# Properties predicted by machine learning for materials that may not exist (not calculations)

compound	symmetry	method	imaginary part of the interband dielectric function at 0.75 eV
YRhCo₄	No. 216	ML-r2SCAN	68
MgNi₂Cu	No. 123	ML-r2SCAN	37
V4CAs2N	P-3m1	ML-r2SCAN	50
SrMg₂Ir₂Si	No. 123	ML-r2SCAN	15
SrRh₂Ga₂B	No. 123	ML-r2SCAN	24
SrLaGaGeAu	No. 187	ML-r2SCAN	22
Fe₄Ni₂₅Ge₉C	No. 59	ML-r2SCAN	53
NiMg₃Te	No. 11	ML-r2SCAN+rVV10	21
La₂RhCuGe₂	No. 187	ML-r2SCAN	45
Mg20Nb14Zn42Co	P41	ML-r2SCAN	52
La3MgPd4	R-3m	ML-r2SCAN	42
Rh₆PdPt	No. 123	ML-r2SCAN	87
Ba₂CoGa	No. 160	ML-r2SCAN+rVV10	33
Hf₂AlSn₃	No. 8	ML-r2SCAN	37
ordered Mg₇Ge₀.₅Sn₀.₅	No. 123	ML-r2SCAN	81
Ag₅AuCd₄	No. 2	ML-r2SCAN	30
BaPd₂Ge₂	No. 129	ML-r2SCAN	46
Sr₃₀La₁₀Te₃N₁₂O₉	No. 99	ML-r2SCAN	12
Ca₂Pd₉Ga	No. 187	ML-r2SCAN	53
CaLa₇Mg₆Sn₄	No. 123	ML-r2SCAN	34
SrBaCoCu	Amm2	ML-r2SCAN	31
Ga₂Cr₃Si	No. 194	ML-r2SCAN	35
Ca3Pt7Ga2	R-3m	ML-r2SCAN	57
Cu₃W₄	No. 166	ML-r2SCAN	53
Ni2PtGa	P4/mmm	ML-r2SCAN	46
Sr₃Al₆Ag₂Pd₄	No. 3	ML-r2SCAN	54
Sr4Mg3Al3Rh12	Pmmm	ML-r2SCAN	56
LaAu₇In₂Si₂	No. 12	ML-r2SCAN	56
La₂Si	No. 182	ML-r2SCAN+rVV10	40
Zn8CuAu2	Immm	ML-r2SCAN	62
MnRh₂Hg	No. 11	ML-r2SCAN	53
Mg₄RuSn₃	No. 25	ML-r2SCAN	36